Estimates from a network trained on simulations for materials that may not exist.

A V_O⁰ center in double perovskite calcium orthotellurate (under oxygen-rich conditions) was studied in ML-r²SCAN, where its E_form equals 3.94 eV.
Within ML-r²SCAN+rVV10, a V_S⁰ center in trigonal S (sulphur) (P3221, #154) (under sulfur-rich conditions) is found to have an E_form of 0.86 eV.